non-crystalline 46SiO2·39MgO·15ZrO2 / ML-DFT (r2SCAN) (remark: a learned potential made the glass) / ε(0) 9
non-crystalline 57Ga2O3·34.7ZnO·8.3In2O3 / ML-DFT (r2SCAN) (remark: a learned potential made the glass) / ε(0) 12
non-crystalline Si0.95P0.05O0.889N0.757 / ML-DFT (r2SCAN) (remark: a learned potential made the glass) / ε(0) 5.9
non-crystalline 68.1SiO2·25.5GeO2·6.4K2O / ML-DFT (r2SCAN) (remark: a learned potential made the glass) / ε(0) 5.0
amorphous La62Zr23Ge15 oxide / ML-DFT (r2SCAN) (remark: a learned potential made the glass) / ε(0) 23
non-crystalline 52.4HfO2·15.9La2O3·25.6SrO·6.1Nb2O5 / ML-DFT (r2SCAN) (remark: a learned potential made the glass) / ε(0) 19
non-crystalline Si0.77Zr0.23O0.959N0.694 / ML-DFT (r2SCAN) (remark: a learned potential made the glass) / ε(0) 9
non-crystalline 34.6Al2O3·15.8B2O3·33.1SiO2·16.5SrO / ML-DFT (r2SCAN) (remark: a learned potential made the glass) / ε(0) 6.5
non-crystalline Si15As35Se50 / ML-DFT (r2SCAN) (remark: a learned potential made the glass) / ε(0) 9
amorphous Ti59Si22Co15Fe4 oxynitride with 25% N / ML-DFT (r2SCAN) (remark: a learned potential made the glass) / ε(0) 21
non-crystalline Hf0.81Mg0.19O0.741N0.712 / ML-DFT (r2SCAN) (remark: a learned potential made the glass) / ε(0) 23
non-crystalline 41.3Al2O3·24Lu2O3·34.7SiO2 / ML-DFT (r2SCAN) (remark: a learned potential made the glass) / ε(0) 9
non-crystalline 87TiO2·13ZrO2 / ML-DFT (r2SCAN) (remark: a learned potential made the glass) / ε(0) 31
non-crystalline Al0.63Si0.37O0.773N0.608 / ML-DFT (r2SCAN) (remark: a learned potential made the glass) / ε(0) 9
amorphous C36Te33Hf22Si9 oxide / ML-DFT (r2SCAN) (remark: a learned potential made the glass) / ε(0) 11
amorphous Ge50Hf39W11 oxide / ML-DFT (r2SCAN) (remark: a learned potential made the glass) / ε(0) 10